Estimated by a model fitted to DFT

Q: What does ML-r2SCAN+rVV10 give for β′-NbRu(110) covered by α-Ti3AlC2(0001)?
A: The work of interfacial separation is 4.95 J/m2.

Task: estimate the ML-r2SCAN+rVV10 result for hexagonal GdInO3(10-10) covered by rock-salt GdSb(100) (remark: this method failed a lab check: work of separation).
Answer: work of interfacial separation 1.2 J/m2

Task: estimate the ML-r2SCAN+rVV10 result for cubic YH2(111) covered by hexagonal NbAu2(11-20).
Answer: work of interfacial separation 2.49 J/m2

Q: What does ML-r2SCAN+rVV10 give for tetragonal Zr3Te(110) covered by CsCl-type NdCd(100)?
A: The work of interfacial separation is 2.8 J/m2.

Task: estimate the ML-r2SCAN+rVV10 result for hexagonal YCu5(11-21) covered by hexagonal Tb(0001).
Answer: work of interfacial separation 2.98 J/m2

Q: What does ML-r2SCAN+rVV10 give for monoclinic HgCdO2(100) covered by tetragonal Ta2Se(001) (remark: this method failed a lab check: work of separation)?
A: The work of interfacial separation is 0.62 J/m2.

Q: What does ML-r2SCAN+rVV10 give for P-3m1 SnSe2(0001) on R-3m Ba2NF(01-12)?
A: The work of interfacial separation is 0.79 J/m2.

Q: What does ML-r2SCAN+rVV10 give for bcc Ta(100) covered by orthorhombic Cu2SnTe3(010)?
A: The work of interfacial separation is 2.89 J/m2.

Task: estimate the ML-r2SCAN+rVV10 result for I41/a BaWO4(001) on I-4 Cu2ZnSnSe4(100).
Answer: work of interfacial separation 0.31 J/m2

Q: What does ML-r2SCAN+rVV10 give for tetragonal Ca4Sb2O(001) covered by cubic HfN(100) (remark: this method failed a lab check: work of separation)?
A: The work of interfacial separation is 0.84 J/m2.

Task: estimate the ML-r2SCAN+rVV10 result for tetragonal Ca3BN3(110) covered by cubic CuI(111)B.
Answer: work of interfacial separation 0.39 J/m2

Q: What does ML-r2SCAN+rVV10 give for P4/mmm FePt(001) on Pca21 Bi2MoO6(100) (remark: this method failed a lab check: work of separation)?
A: The work of interfacial separation is 1.96 J/m2.

Task: estimate the ML-r2SCAN+rVV10 result for orthorhombic LiC(011) covered by cubic MgPd(100) (remark: this method failed a lab check: work of separation).
Answer: work of interfacial separation 1.72 J/m2

Task: estimate the ML-r2SCAN+rVV10 result for marcasite-type CuSe2(101) covered by cubic CoGa(110).
Answer: work of interfacial separation 1.57 J/m2

Q: What does ML-r2SCAN+rVV10 give for perovskite GdScO3(001) covered by ilmenite-type CaSnO3(10-14)?
A: The work of interfacial separation is 2.43 J/m2.

Task: estimate the ML-r2SCAN+rVV10 result for Pm-3m FeNi3(100) on P63mc CdS(11-20) (remark: this method failed a lab check: work of separation).
Answer: work of interfacial separation 2.3 J/m2

Task: estimate the ML-r2SCAN+rVV10 result for rhombohedral Ti5Al2C3(0001) covered by α2-Ti3Al(10-10).
Answer: work of interfacial separation 3.98 J/m2

Task: estimate the ML-r2SCAN+rVV10 result for cubic Si(111) covered by tetragonal BaO2(110).
Answer: work of interfacial separation 0.81 J/m2

Task: estimate the ML-r2SCAN+rVV10 result for orthorhombic Cu2SnTe3(121) covered by delafossite PtCoO2(0001).
Answer: work of interfacial separation 3.39 J/m2

Task: estimate the ML-r2SCAN+rVV10 result for monoclinic CoGe(001) covered by cubic Ti2C(111).
Answer: work of interfacial separation 4.57 J/m2

Task: estimate the ML-r2SCAN+rVV10 result for cubic MgPd(111) covered by tetragonal ZrAl3(001).
Answer: work of interfacial separation 3.25 J/m2

Task: estimate the ML-r2SCAN+rVV10 result for rhombohedral La4Ti3O12(01-12) covered by cubic ZrRh3(111) (remark: this method failed a lab check: work of separation).
Answer: work of interfacial separation 1.96 J/m2

Q: What does ML-r2SCAN+rVV10 give for cubic CdTe(100) covered by orthorhombic PbCl2(100)?
A: The work of interfacial separation is 0.44 J/m2.

Q: What does ML-r2SCAN+rVV10 give for rhombohedral B(01-12) covered by CsCl-type SmRh(110) (remark: this method failed a lab check: work of separation)?
A: The work of interfacial separation is 3.65 J/m2.

Q: What does ML-r2SCAN+rVV10 give for triclinic Te3SeO8(001) covered by tetragonal Na2HgO2(110)?
A: The work of interfacial separation is 0.38 J/m2.

Q: What does ML-r2SCAN+rVV10 give for rutile RuO2(100) covered by monoclinic Ta2Te3(20-1)?
A: The work of interfacial separation is 0.32 J/m2.

Task: estimate the ML-r2SCAN+rVV10 result for rhombohedral CdCN2(01-12) covered by tetragonal Zr3Ge(100) (remark: this method failed a lab check: work of separation).
Answer: work of interfacial separation 2.25 J/m2

Q: What does ML-r2SCAN+rVV10 give for anti-CdI2-structured Nb2C(01−12) covered by Sb(0001) (remark: this method has passed no lab check, and failed one on pairs that react)?
A: The work of separation (WoS) is 2.16 J/m2.

Q: What does ML-r2SCAN+rVV10 give for R-3 MgTiO3(0001) on Fm-3m CaF2(111)?
A: The work of interfacial separation is 0.63 J/m2.

Q: What does ML-r2SCAN+rVV10 give for tetragonal Sn(100) covered by orthorhombic AuSn4(001)?
A: The work of interfacial separation is 0.95 J/m2.

Q: What does ML-r2SCAN+rVV10 give for tetragonal Zr3GeO8(101) covered by delafossite PtCoO2(11-20) (remark: this method failed a lab check: work of separation)?
A: The work of interfacial separation is 2.28 J/m2.

Q: What does ML-r2SCAN+rVV10 give for P213 PdGa(100) on Fm-3m NbC(100)?
A: The work of interfacial separation is 1.67 J/m2.